Throughout this document, values are a machine-learned model's estimates of what the named functional would produce, not calculations or measurements. Some random noise has been added.

Result for the Mg3V complex in diamond-cubic Ge (Fd-3m) with interstitial Mn attached, ML-estimated HSE level, capture energy (drop in energy on adding one neutral interstitial to the neutral cluster): about 2.4 eV.
Entry for the H interstitial trapped by the C2V cluster in diamond cubic Si (Fd-3m): ML-estimated HSE trap binding energy (last interstitial only, all species neutral, positive if trapped) = 3.06 eV.
The short answer is that the ML-estimated HSE binding energy (positive if they attract) (between neutral defects) for Mg on Ge's site next to interstitial Sc in zinc-blende SiGe (F-43m, an ordered alloy) is about 2.70 eV.
According to ML-estimated HSE, the incremental binding energy (separate cluster and interstitial minus the combined complex, all neutral) for the defect in α-Ge made by adding interstitial Fe to the B3V complex equals 3.6 eV.
Entry for the ZnP2V complex in α-Ge: ML-estimated HSE total neutral-cluster binding energy = 4.2 eV.
The vacancy-dopant cluster binding energy (amount by which the neutral cluster lies below all its isolated neutral parts) obtained with ML-estimated HSE for the vacancy-dopant cluster SeTe2V in diamond cubic Si (Fd-3m) is 8.2 eV.
With exchange and correlation described by ML-estimated HSE, the binding energy (positive if they attract) (between neutral defects) for a substitutional Li atom complexed with a substitutional Se atom (Li_{Si}–Se_{Si}) in silicon-I is 3.3 eV.
The ML-estimated HSE data give the binding energy of the complex (> 0 is attractive) for neutral defects for Br_Si–Mo_Si in Si-I as 2.1 eV.
Result for Ni on Si's site next to Sn on Si's site in diamond cubic Si (Fd-3m), ML-estimated HSE level, Eb for neutral defects (isolated defects minus complex): 0.45 eV.
For the N–Sc complex (N<sub>Si</sub>–Sc<sub>i</sub>) in zinc blende Si<sub>0.5</sub>Ge<sub>0.5</sub> (chemically ordered alloy), the ML-estimated HSE binding energy (energy released on pairing) for neutral pair from neutral constituents is 2.2 eV.
Next is the complex formed when interstitial Pt joins the Sb4V complex in diamond cubic Si (Fd$\bar{3}$m, no. 227), where ML-estimated HSE puts the capture energy (drop in energy on adding one neutral interstitial to the neutral cluster) at 1.5 eV.
For the E_b for neutral defects (> 0 is attractive) of substitutional hydrogen paired with substitutional cobalt (HSi–CoSi) in diamond cubic silicon, ML-estimated HSE yields 1.71 eV.
The ML-estimated HSE functional places the trap binding energy (last interstitial only, all species neutral, positive if trapped) for Cr at an interstitial site attached to the vacancy-dopant cluster As4V in Si at 1.2 eV.
Result for the complex formed when an extra Nb atom between lattice sites joins a complex of one vacancy and four Mg on adjoining lattice sites in germanium (Ge), ML-estimated HSE level, interstitial trapping energy (energy before capture minus energy after, neutral charge states throughout): 1.90 eV.
At the ML-estimated HSE level, the binding energy (positive if they attract) (between neutral defects) for Zn at the Ge position next to an interstitial Ru atom (Zn<sub>Ge</sub>–Ru<sub>i</sub>) in zincblende Si<sub>0.5</sub>Ge<sub>0.5</sub> (modeled as an ordered alloy) is 1.5 eV.
Evaluating the pairing energy for neutral defects (isolated defects minus complex) for the Mg-S pair (Mg_Si–S_Si) in diamond cubic Si (Fd3̄m) with ML-estimated HSE gives 2.98 eV.
The entry for Ge containing Ti at an interstitial site attached to the vacancy-dopant cluster C4V (remark: all defects neutral) records the ML-estimated HSE binding energy of the added interstitial as 5.1 eV.
